Surrogate-model predictions for known or invented materials (not first-principles results):

compound; symmetry; system; functional; result
orthorhombic K2RbNaSe2O8; Pmmm, #47; -; ML-r2SCAN meta-GGA; predicted E_gap 4.6 eV
K2(N3)I; P4/mbm; (110) surface; ML-r2SCAN meta-GGA; valence band maximum below the vacuum level 5.3 eV